All values below are estimates from a machine-learned model of what the named method would give, not calculations or measurements. Some random noise has been added.

For reference, the ML-predicted HSE06 Eb (neutral pair from neutral constituents, positive if bound) for the Ag_i-Na_i complex in α-Ge is about 0.7 eV.
The ML-predicted HSE06 data give the binding energy (positive if they attract) (between neutral defects) for Li on Si's site next to interstitial Ta in diamond cubic Si (Fd-3m) as 2.5 eV.
Modelling the cadmium–platinum complex (CdGe–PtGe) in germanium (Ge) with ML-predicted HSE06, one finds that the binding energy of the complex for neutral pair from neutral constituents (energy released on pairing) is 0.55 eV.
For the E_bind (neutral pair from neutral constituents, energy released on pairing) for Al on Si's site next to Sb on Ge's site in zinc-blende SiGe (F-43m, an ordered alloy), the ML-predicted HSE06 value is about 1.6 eV.
Question: For Mg on Si's site next to interstitial O in zinc-blende SiGe (F-43m, an ordered alloy), what is the binding energy (positive if they attract) (between neutral defects) in ML-predicted HSE06? Answer: 0.8 eV.
Here the incremental interstitial binding energy for a dopant-vacancy complex of composition BiV in diamond-cubic Ge with the Zn_i defect attached (remark: all defects neutral) is given by ML-predicted HSE06 as about 4.2 eV.
Here the E_bind (positive if bound) for neutral pair from neutral constituents for the Ga_Ge–Ta_i pair in zinc-blende Si0.5Ge0.5 (ordered alloy) is given by ML-predicted HSE06 as 1.5 eV.
Density functional theory with ML-predicted HSE06 puts the pairing energy (neutral defects, energy released on pairing) for a Ti_Ge-Au_Ge pair in Ge (germanium) at 0.99 eV.
The entry for a vacancy whose nearest neighbours include three Se and one S in diamond cubic elemental silicon records the ML-predicted HSE06 total neutral-cluster binding energy as about 10.7 eV.
